{"formula": "AlFe3SiTe2", "sg": "Pccm, #49", "xc": "ML-r2SCAN+rVV10", "mean linear CTE at 300 K [×10⁻⁶ K⁻¹]": 13.3}
{"formula": "MnO6Pb2W", "sg": "Fm-3m, #225", "xc": "ML-r2SCAN, quasi-harmonic to first order", "r²SCAN orientation-averaged coefficient of linear thermal expansion at 300 K [×10⁻⁶ K⁻¹]": 13.2}
{"formula": "Cu3Au8Ga2", "sg": "P2/m", "xc": "ML-r2SCAN, quasi-harmonic to first order", "r²SCAN orientation-averaged coefficient of linear thermal expansion at 300 K [×10⁻⁶ K⁻¹]": 18.1}
{"formula": "LiLa6TaSi6O24", "sg": "I-4", "xc": "ML-r²SCAN", "mean linear CTE at 300 K [×10⁻⁶ K⁻¹]": 6.4}
{"formula": "AlB5Mg2O8S3", "sg": "R-3c, #167", "xc": "ML-r2SCAN, quasi-harmonic to first order", "r²SCAN orientation-averaged coefficient of linear thermal expansion at 300 K [×10⁻⁶ K⁻¹]": 5.2}
{"formula": "TiB2", "sg": "P6/mmm", "xc": "ML-r²SCAN", "mean linear CTE at 300 K [×10⁻⁶ K⁻¹]": 5.1}
{"formula": "BNiTa", "sg": "Cmcm, #63", "xc": "ML-r2SCAN, quasi-harmonic to first order", "r²SCAN orientation-averaged coefficient of linear thermal expansion at 300 K [×10⁻⁶ K⁻¹]": 6.6}
{"formula": "BiInO3", "sg": "R3c, #161", "xc": "ML-r²SCAN", "mean linear CTE at 300 K [×10⁻⁶ K⁻¹]": 8.2}
{"formula": "SrYScO4", "sg": "Pnma", "xc": "ML-r²SCAN", "mean linear CTE at 300 K [×10⁻⁶ K⁻¹]": 9.7}
{"formula": "Al4Bi2O13Si2", "sg": "P1, #1", "xc": "ML-r2SCAN, quasi-harmonic to first order", "r²SCAN orientation-averaged coefficient of linear thermal expansion at 300 K [×10⁻⁶ K⁻¹]": 4.4}
{"formula": "Al4Mg", "sg": "Cm, #8", "xc": "ML-r2SCAN, quasi-harmonic to first order", "r²SCAN orientation-averaged coefficient of linear thermal expansion at 300 K [×10⁻⁶ K⁻¹]": 18.7}
{"formula": "Mg4S5Zn", "sg": "I-4m2, #119", "xc": "ML-r2SCAN, quasi-harmonic to first order", "r²SCAN orientation-averaged coefficient of linear thermal expansion at 300 K [×10⁻⁶ K⁻¹]": 5.5}
{"formula": "Al4Ge4Ti", "sg": "P-42c, #112", "xc": "ML-r2SCAN, quasi-harmonic to first order", "r²SCAN orientation-averaged coefficient of linear thermal expansion at 300 K [×10⁻⁶ K⁻¹]": 8.0}
{"formula": "Al3CuSb2Se2", "sg": "P-4m2, #115", "xc": "ML-r²SCAN", "mean linear CTE at 300 K [×10⁻⁶ K⁻¹]": 6.9}
{"formula": "CMn2SiZr", "sg": "Cmcm, #63", "xc": "ML-r2SCAN, quasi-harmonic to first order", "r²SCAN orientation-averaged coefficient of linear thermal expansion at 300 K [×10⁻⁶ K⁻¹]": 8.0}
{"formula": "C2MoTa", "sg": "P2/m, #10", "xc": "ML-r2SCAN, quasi-harmonic to first order", "r²SCAN orientation-averaged coefficient of linear thermal expansion at 300 K [×10⁻⁶ K⁻¹]": 5.7}
{"formula": "TiNbMn2", "sg": "Fm-3m", "xc": "ML-r2SCAN, quasi-harmonic to first order", "r²SCAN orientation-averaged coefficient of linear thermal expansion at 300 K [×10⁻⁶ K⁻¹]": 7.6}
{"formula": "Pb4Zn9", "sg": "I-43m, #217", "xc": "ML-r2SCAN, quasi-harmonic to first order", "r²SCAN orientation-averaged coefficient of linear thermal expansion at 300 K [×10⁻⁶ K⁻¹]": 22.1}
{"formula": "Fe4Mn", "sg": "Pnnm, #58", "xc": "ML-r²SCAN", "mean linear CTE at 300 K [×10⁻⁶ K⁻¹]": 13.2}
{"formula": "C2Co3Rh4Si3Ta20", "sg": "Cmce, #64", "xc": "ML-r2SCAN, quasi-harmonic to first order", "r²SCAN orientation-averaged coefficient of linear thermal expansion at 300 K [×10⁻⁶ K⁻¹]": 6.2}
{"formula": "Ga2HfTa3", "sg": "Fmm2, #42", "xc": "ML-r2SCAN, quasi-harmonic to first order", "r²SCAN orientation-averaged coefficient of linear thermal expansion at 300 K [×10⁻⁶ K⁻¹]": 7.0}
{"formula": "Be2La4O10SrZn", "sg": "P1, #1", "xc": "ML-r2SCAN, quasi-harmonic to first order", "r²SCAN orientation-averaged coefficient of linear thermal expansion at 300 K [×10⁻⁶ K⁻¹]": 11.5}
{"formula": "SSe7Y4", "sg": "P1, #1", "xc": "ML-r2SCAN, quasi-harmonic to first order", "r²SCAN orientation-averaged coefficient of linear thermal expansion at 300 K [×10⁻⁶ K⁻¹]": 14.5}
{"formula": "Fe5Hf3Nb2Sb5", "sg": "Imm2, #44", "xc": "ML-r2SCAN, quasi-harmonic to first order", "r²SCAN orientation-averaged coefficient of linear thermal expansion at 300 K [×10⁻⁶ K⁻¹]": 8.1}
{"formula": "MgN4Ti3", "sg": "R-3m, #166", "xc": "ML-r²SCAN", "mean linear CTE at 300 K [×10⁻⁶ K⁻¹]": 8.5}
{"formula": "MgSe5Zn4", "sg": "P-1, #2", "xc": "ML-r2SCAN+rVV10", "mean linear CTE at 300 K [×10⁻⁶ K⁻¹]": 7.0}
{"formula": "Mn3Pd2PtO9", "sg": "R3", "xc": "ML-r2SCAN, quasi-harmonic to first order", "r²SCAN orientation-averaged coefficient of linear thermal expansion at 300 K [×10⁻⁶ K⁻¹]": 6.9}
{"formula": "GeTe", "sg": "Fm-3m", "xc": "ML-r2SCAN+rVV10", "mean linear CTE at 300 K [×10⁻⁶ K⁻¹]": 22.1}
{"formula": "Li2STe2W", "sg": "Cmc21, #36", "xc": "ML-r2SCAN+rVV10, quasi-harmonic to first order", "r²SCAN orientation-averaged coefficient of linear thermal expansion at 300 K [×10⁻⁶ K⁻¹]": 14.5}
{"formula": "Al3CaRh2", "sg": "Cmcm, #63", "xc": "ML-r2SCAN, quasi-harmonic to first order", "r²SCAN orientation-averaged coefficient of linear thermal expansion at 300 K [×10⁻⁶ K⁻¹]": 9.9}
{"formula": "SiZr3", "sg": "Pm-3m, #221", "xc": "ML-r²SCAN", "mean linear CTE at 300 K [×10⁻⁶ K⁻¹]": 8.7}
{"formula": "Co2Fe7Y6", "sg": "I4/mmm, #139", "xc": "ML-r²SCAN", "mean linear CTE at 300 K [×10⁻⁶ K⁻¹]": 10.3}